Estimates for ideal, clean interfaces

surrogate r2SCAN+rVV10 run on LaH2(111) on a Ni3Sn4(001) substrate finished: work of separation W_sep = 1.7 J/m²
surrogate r2SCAN+rVV10 run on SmRh(111) on a Pt3Si(11-1) substrate finished: work of separation W_sep = 3.6 J/m²
surrogate r2SCAN+rVV10 run on Gd2BiO2(103) on a Ta(110) substrate finished: work of separation W_sep = 2.7 J/m²
surrogate r2SCAN+rVV10 run on TiTc(110) on a V(100) substrate finished: work of separation W_sep = 4.6 J/m²
surrogate r2SCAN+rVV10 run on MoC(10-10) on a MgBe2N2(10-11) substrate (remark: this method failed a lab check: work of separation) finished: work of separation W_sep = 1 J/m²
surrogate r2SCAN+rVV10 run on Y2BiO2(001) on a CaZrO3(100) substrate (remark: this method failed a lab check: work of separation) finished: work of separation W_sep = 1.5 J/m²
surrogate r2SCAN+rVV10 run on Pmmn TaNi3(100) on Pnma Sr2Sn(001) (remark: this method failed a lab check: work of separation) finished: work of separation W_sep = 2 J/m²
surrogate r2SCAN+rVV10 run on ScB2(11-20) on a GaP(100) substrate (remark: this method failed a lab check: work of separation) finished: work of separation W_sep = 2.6 J/m²